Machine-learning estimates, not calculations

Formula	Theory	Remark	Work of separation [J/m²]
MoSi-terminated Mo3Si(001)–Bi(0001) interface	ML-r²SCAN+rVV10	this method has passed no lab check, and failed one on pairs that react	1.5
P-43m Cu3NbSe4(100) on top of Pm-3m BaSnO3(100)	ML-r²SCAN+rVV10	-	0.9
P6_3/mmc Re(0001) on top of Immm Li2PdO2(001)	ML-r²SCAN+rVV10	this method failed a lab check: work of separation	1.1
Pnnm CrB4(101) on top of R-3 La4Ti3O12(10-14)	ML-r²SCAN+rVV10	this method failed a lab check: work of separation	1.3
P2_1/c Pt5Se4(001) on top of P6/mmm ZrB2(10-11)	ML-r²SCAN+rVV10	-	2.4
P4/mmm MnPd(001) on top of P6_3/mmc Tc(10-10)	ML-r²SCAN+rVV10	-	4.5
Pnma Fe3C(010) on top of P6_322 Ni3N(0001)	ML-r²SCAN+rVV10	-	4.7
InTaO4(−111)–Pd(111) interface	ML-r²SCAN+rVV10	this method failed a lab check: a work of adhesion's change between two substrates	1.3